Estimates, from a fitted model

For each compound: ML-estimated C12 [GPa]; ML-estimated hardness [GPa]; ML-estimated average volume per atom [Å³ per atom]
Sr(AsF6)2 (P-4m2) is 11.9 1.4 14.5
Nb0.2Mo0.8 is 156 3.4 15.9
SrICl is 17.6 0.58 32
Ti0.95Hf0.05C0.91 is 111 29 10.8
Nb10Si7 is 115 14 15.8
TiMg2 is 29.0 2.0 21
Tb2DyTa2VO12 is 70 6.9 12.9
Rb3TaF8 is 15.6 1.2 17.5
Ga0.02Si0.98 is 60 9 20
Re0.45Fe0.55 is 201 10 12.8
CdH2 is 24.7 1.3 12.4
cubic LuHf (No. 221) is 48.8 1.5 26
CsZnCl3 is 9.0 0.76 30
Ti0.975Si0.04S2 is 33.1 1.7 19.2
Y0.96Dy0.04 is 28.3 0.43 33
FeI3 (ferric iodide) is 9.6 0.9 36
GdO2 is 127 6.9 13.2
MgPt is 97 3.4 15.4
CrGaIr is 155 5.9 14.0
KMgCl3 (potassium magnesium trichloride) is 17.6 0.70 24
Ba0.2Na0.8 is 5.6 0.25 46
BeAlNi2 is 155 3.8 10.5
F2 (P63/mmc) is 3.57 0.53 15.1
Dy3V2Ni6B9C3 is 133 12 10.2
Te1.77Mo3Sb5.23 is 72 4.7 22
tetragonal NdFeSeN (No. 129) is 77 4.5 18.2
Pd0.765Co0.255O2 is 132 10 10.7
V0.99Hf0.01 (Im-3m) is 119 1.6 13.9
Cr7Ir10 is 150 5.8 13.5
HoFe2B2N is 126 14 10.5
Cs7Ir3BrCl18 is 8.3 1.0 31
Y3V3SnO13 is 100 9 12.4